Surrogate-model predictions

crystal & space group & case & method & remark & result \\
\hline
zinc-blende CdTe & - & W interstitial in the +3 charge state & estimated HSE06 & - & migration enthalpy 1.29 eV \\
monoclinic HfO2 & P21/c & one Be atom in place of a host Hf atom immediately neighbouring the O vacancy & ML-predicted HSE06 & - & binding energy (positive if they attract) (Be_Hf(-2) + v_O(+2) → Be_Hf–v_O(0)) 2.28 eV \\
zinc-blende InP & F-43m & B on In's site next to Be on In's site & ML-estimated HSE06 & shallow levels aren't counted & depth of the +1/-1 level below the CBM 1.28 eV \\
CaF2 & Fm-3m & interstitial Br atom in charge state -1, fluorite-type & surrogate HSE06 & - & activation energy for migration 0.74 eV \\
Si2N2O & Cmc21 & tellurium migration by the vacancy mechanism, orthorhombic, on N's site, paired with a vacancy of N, charge -2 & ML-HSE06 & - & kinetic barrier to long-range diffusion 4.94 eV \\
c-BN & - & Cl on N's site next to P on B's site & surrogate HSE06 & - & energy gain upon Cl_N(+2) + P_B(0) → Cl_N–P_B(+2) 0.88 eV \\
rhombohedral LaAlO3 & R-3c & B_Al-V_La pair & ML-estimated HSE06 & shallow levels aren't counted & E(-1/-2) − E_VBM 1 eV \\
β-Si3N4 & - & complex of Mg at a Si site and Sn in place of one Si atom & ML-HSE06 & shallow levels aren't counted & +1/0 transition level relative to the CBM (downward) 5.71 eV \\
β-Ga2O3 & - & Zr at a site normally held by Ga directly beside the Mo_Ga substitutional defect & ML-HSE06 & shallow levels aren't counted & ε(+3/+2) above the valence band maximum 1.7 eV \\
GaSb & F-43m & +3 state of Ta in interstitial configuration, zinc-blende & ML-predicted r2SCAN & - & long-range migration barrier 1.56 eV \\
4H-SiC & - & nearest-neighbor pair of interstitial potassium and tin substituting for silicon & ML-estimated HSE06 & - & binding energy (positive if they attract) (Sn_Si(0) + K_i(+1) → Sn_Si–K_i(+1)) 0.11 eV \\
quartz-type GeO2 & - & nearest-neighbour configuration of the C_O substitutional defect and Sn substituting for Ge & ML-estimated HSE06 & shallow levels aren't counted & (+2/+1) level measured from the valence band maximum 2.64 eV \\
diamond & - & sulfur on the carbon site beside rhenium on the carbon site & surrogate HSE06 & - & E_B (neutral) 3.08 eV \\
2H-WSe2 & - & complex of a C_Se substitution and a chlorine atom occupying a selenium site & ML-estimated HSE06 & - & binding energy of the complex formed via C_Se(-2) + Cl_Se(+1) → C_Se–Cl_Se(-1) 1.11 eV \\
diamond cubic Si & Fd-3m & Ni on the Si sublattice immediately neighbouring a single Be interstitial & ML-HSE06 & shallow levels aren't counted & location of ε(+2/+1) above the valence band edge 0.14 eV \\
α-Al2O3 & - & nearest-neighbor pair of Zn substituting for Al and an As atom occupying an O site & estimated HSE06 & shallow levels aren't counted & +2/+1 transition level relative to the CBM (downward) 5.92 eV \\
α-quartz SiO2 & - & F(i) carrying total charge +1 & surrogate r2SCAN & - & activation energy for migration 1.08 eV \\
TiO2 & - & I interstitial carrying total charge -1, anatase & ML-predicted r2SCAN & - & kinetic barrier to long-range diffusion 0.98 eV \\
Ni & Fm-3m & vacancy-mediated C diffusion, fcc, on Ni's site, paired with a vacancy of Ni & ML-estimated r2SCAN & - & kinetic barrier to long-range diffusion 1.17 eV \\
Ge-I & - & Ag_Ge substitution paired with N at a Ge site & ML-estimated HSE06 & shallow levels aren't counted & ε(0/-1) − E_V 0.31 eV \\
Hf0.5Zr0.5O2 in hafnia's polar orthorhombic form, with Hf and Zr in alternate (001) planes & - & interstitial Au [+1] & ML-estimated HSE06 & - & migration barrier 1.24 eV \\
zinc-blende ZnS & F-43m & interstitial Li next to interstitial Li & ML-estimated HSE06 & - & binding energy evaluated at the valence band's top -0.29 eV \\
bixbyite In2O3 & - & Lu_In-N_O pair & estimated HSE06 & - & energy lowering upon pairing, Lu_In(0) + N_O(+4) → Lu_In–N_O(+4) -0.19 eV \\
baddeleyite (ZrO2) & - & substitutional K on the Zr site in the first coordination shell of Ti on the Zr sublattice & ML-estimated HSE06 & shallow levels aren't counted & -3/-4 charge-state transition energy above the VBM 4.63 eV \\